According to ML-r²SCAN+U, MgY2GeO6 (R3, rhombohedral) has a valence-band hole effective mass of 3.4 m_e.
At the ML-r²SCAN level, argyrodite Ag8SiSe6 (Pmn21, orthorhombic) shows a valence-band hole effective mass of 1.52 m_e.
According to ML-r²SCAN, NaH3S2O6 (P21/c) has a valence-band hole effective mass of 11.4 m_e.
According to ML-r²SCAN+rVV10, Cs2Lu2OsBr10Cl2 (P1) has a valence-band hole effective mass of 7.1 m_e.